Surrogate-model predictions

1. ZrSiO4 (I41/amd), complex of a La atom occupying a Zr site and Nb at a Si site: surrogate HSE06 (remark: shallow levels aren't counted) 0/-1 level, VBM-referenced 4.83 eV
2. theta-Al2O3 (C2/m), Ga at an Al site paired with Sr at an Al site: estimated HSE06 (remark: shallow levels aren't counted) position of the 0/-1 level above the VBM 1.21 eV
3. 4H-SiC, Cl_i-F_i pair: estimated HSE06 (remark: shallow levels aren't counted) position of the +2/0 level above the VBM 0.63 eV
4. bixbyite Sc2O3, nearest-neighbour configuration of the Al_Sc substitutional defect and the W_Sc substitutional defect: estimated HSE06 (remark: shallow levels aren't counted) thermodynamic +2/+1 level above the valence band 3.18 eV
5. zinc-blende GaP (F-43m), nearest-neighbour pair of W at a site normally held by Ga and one Se atom in place of a host P atom: estimated HSE06 (remark: shallow levels aren't counted) thermodynamic +2/+1 level above the valence band 0.95 eV
6. wurtzite AlN (P63mc), Re on the Al sublattice with substitutional B on the Al site as its nearest neighbour: ML-predicted HSE06 (remark: shallow levels aren't counted) ε(-1/-2) − E_V 5.53 eV
7. silicon, Zn-on-Si substitution in the first coordination shell of Au occupying one Si site: estimated HSE06 (remark: shallow levels aren't counted) thermodynamic charge transition level (+1/0) from the valence band 0.14 eV
8. wurtzite GaN, substitutional Re on the Ga sublattice next to Zn substituting for Ga: estimated HSE06 (remark: shallow levels aren't counted) 0/-1 ionization level above the VBM 3 eV
9. cubic BAs (F-43m), C_B substitution paired with a La_B substitution: ML-HSE06 (remark: shallow levels aren't counted) 0/-1 level relative to the VBM 1.56 eV
10. hexagonal La2O3, C_La substitutional defect next to C substituting for La: ML-predicted HSE06 (remark: shallow levels aren't counted) energy of the +5/+4 transition above the valence band top 0.12 eV
11. α-quartz SiO2, oxygen interstitial beside a cadmium atom occupying a silicon site: ML-HSE06 (remark: shallow levels aren't counted) transition level above valence band (-2/-4) 5.58 eV
12. HfZrO4 (Pc), Ga occupying one Hf site in the first coordination shell of Be substituting for Zr, an ordered alloy: estimated HSE06 (remark: shallow levels aren't counted) +1/0 level, VBM-referenced 0.93 eV
13. monoclinic HfO2, W_Hf substitution beside P in place of one O atom: ML-predicted HSE06 (remark: shallow levels aren't counted) +7/+5 charge-state transition energy above the VBM 1.52 eV
14. 2H-WS2 (P63/mmc), Ge on the W site beside Ca replacing a W atom: surrogate HSE06 (remark: shallow levels aren't counted) (-2/-3) level measured from the valence band maximum 1.48 eV
15. diamond, Si on C's site next to interstitial K: estimated HSE06 (remark: shallow levels aren't counted) transition level above valence band (+1/-1) 5.27 eV